Properties predicted by machine learning for real and hypothetical materials

ML-PBEsol predicts that CsHf₁₂Ni₈S₁₀ (cesium hafnium nickel sulfide) in C2 has an intrinsic resistivity at 300 K of 111 uOhm cm.
ML-r2SCAN predicts that CuCo₂Te₄ (copper cobalt telluride) in Fd-3m has an intrinsic resistivity at 300 K of 60 uOhm cm.
ML-r2SCAN gives Zr₃LiO (zirconium lithium oxide) in Cmcm an intrinsic resistivity at 300 K of 58 uOhm cm.
ML-r2SCAN gives Sc3Pt2 in I4/mmm an intrinsic resistivity at 300 K of 26.3 uOhm cm.
ML-PBEsol + spin-orbit coupling predicts that YMgHg2 in Pm-3m has an intrinsic resistivity at 300 K of 14.9 uOhm cm.
ML-r2SCAN predicts that BaCaCuSiAu₅ in P4/mmm has an intrinsic resistivity at 300 K of 25.9 uOhm cm.
ML-PBEsol predicts that intermetallic Fe₇Ir in Im-3m has an intrinsic resistivity at 300 K of 10.7 uOhm cm.
ML-r2SCAN predicts that BiIn₆Ti₂₇Gd₂N₂₅ in C2/m has an intrinsic resistivity at 300 K of 69 uOhm cm.
ML-r2SCAN predicts that Sr2Zr3ZnFe3 in R3m has an intrinsic resistivity at 300 K of 78 uOhm cm.
ML-r2SCAN gives Hf₂Al₄C₅ (hafnium aluminum carbide) in R-3m an intrinsic resistivity at 300 K of 53 uOhm cm.
ML-r2SCAN gives intermetallic NdPtGa in Pnma an intrinsic resistivity at 300 K of 59 uOhm cm.
ML-r2SCAN predicts that intermetallic WFe₃Al₂ in Cmcm has an intrinsic resistivity at 300 K of 59 uOhm cm.
ML-r2SCAN predicts that Ga₃AlScNp₃B₁₆ in P3m1 has an intrinsic resistivity at 300 K of 33.9 uOhm cm.
ML-r2SCAN gives TiMnGe (titanium manganese germanide) in I4/mmm an intrinsic resistivity at 300 K of 51 uOhm cm.
ML-r2SCAN gives intermetallic SnCdIn₂ in P4/mmm an intrinsic resistivity at 300 K of 12.0 uOhm cm.
ML-r2SCAN predicts that Si₂Sn₂SbAs₅ in I4/mmm has an intrinsic resistivity at 300 K of 17.1 uOhm cm.
ML-r2SCAN predicts that Cu4GaAl7 in P3m1 has an intrinsic resistivity at 300 K of 7.0 uOhm cm.
ML-r2SCAN predicts that Ga₄Co₃Ge₃Ir₆ in Cm has an intrinsic resistivity at 300 K of 37.7 uOhm cm.
ML-PBEsol + spin-orbit coupling gives Cu₄Y₆TeS in Fmm2 an intrinsic resistivity at 300 K of 118 uOhm cm.
ML-r2SCAN predicts that intermetallic Gd₃Sc₄Al₃Cu₄ in Cmmm has an intrinsic resistivity at 300 K of 97 uOhm cm.
ML-r2SCAN gives antiperovskite SnY₃C an intrinsic resistivity at 300 K of 32.4 uOhm cm.
ML-r2SCAN gives intermetallic Hf₈Cu₈PdPt₇ in P2₁/c an intrinsic resistivity at 300 K of 35.8 uOhm cm.
ML-PBEsol + spin-orbit coupling gives intermetallic YbCo₄Sn₅Pd₂ in P-42m an intrinsic resistivity at 300 K of 44.9 uOhm cm.
ML-r2SCAN gives Sr₃Pd₁₆O₃₂ (strontium palladium oxide) in P-1 an intrinsic resistivity at 300 K of 82 uOhm cm.
ML-r2SCAN predicts that intermetallic Mn₂NiMo in P-4m2 has an intrinsic resistivity at 300 K of 34.4 uOhm cm.
ML-PBEsol predicts that BPd in Pmma has an intrinsic resistivity at 300 K of 15.8 uOhm cm.
ML-r2SCAN gives LiNi2Si in Fm-3m an intrinsic resistivity at 300 K of 6.7 uOhm cm.
ML-r2SCAN predicts that V₃Ni₃C (vanadium nickel carbide) in R-3 has an intrinsic resistivity at 300 K of 122 uOhm cm.
ML-r2SCAN predicts that Fe₂Zn₂Th₆CaGe₆ in C2/m has an intrinsic resistivity at 300 K of 138 uOhm cm.
ML-r2SCAN predicts that AlFe2CuPt2 in P-62m has an intrinsic resistivity at 300 K of 14.0 uOhm cm.
ML-PBEsol + spin-orbit coupling gives intermetallic ZrCuSn in P6₃mc an intrinsic resistivity at 300 K of 35.5 uOhm cm.
ML-r2SCAN gives TiMo7 in P4/mmm an intrinsic resistivity at 300 K of 6.3 uOhm cm.